At the ML-r2SCAN level, melt-quenched amorphous La₂O₃–TiO₂–ZrO₂–Al₂O₃ (51.2 mol% La₂O₃, 26.8 mol% TiO₂, 15.7 mol% ZrO₂, 6.3 mol% Al₂O₃) (remark: a learned potential made the glass) shows a static relative permittivity of 24.

At the ML-r2SCAN level, melt-quenched amorphous Al₂O₃–BaO–SiO₂–B₂O₃ (47 mol% Al₂O₃, 28.8 mol% BaO, 19.7 mol% SiO₂, 4.5 mol% B₂O₃) (remark: a learned potential made the glass) shows a static relative permittivity of 9.

According to ML-r2SCAN, amorphous Al71Ti20La9 oxide (remark: a learned potential made the glass) has a static relative permittivity of 13.

At the ML-r2SCAN level, melt-quenched amorphous SnO₂–ZrO₂–Al₂O₃ (67.8 mol% SnO₂, 23 mol% ZrO₂, 9.3 mol% Al₂O₃) (remark: a learned potential made the glass) shows a static relative permittivity of 15.

According to ML-r2SCAN, melt-quenched amorphous MgO–Al₂O₃–Nb₂O₅ (80.2 mol% MgO, 17.4 mol% Al₂O₃, 2.4 mol% Nb₂O₅) (remark: a learned potential made the glass) has a static relative permittivity of 10.

According to ML-r2SCAN, melt-quenched amorphous Si₀.₅₇P₀.₂₆Al₀.₁₇O₀.₅₂N₁.₀₁ (remark: a learned potential made the glass) has a static relative permittivity of 8.

At the ML-r2SCAN level, melt-quenched amorphous Si₀.₆₆Al₀.₃₄O₀.₄₄N₀.₉₃ (remark: a learned potential made the glass) shows a static relative permittivity of 8.

According to ML-r2SCAN, melt-quenched amorphous Hf₀.₆₉Sr₀.₂Al₀.₁₁O₀.₇N₀.₇ (remark: a learned potential made the glass) has a static relative permittivity of 19.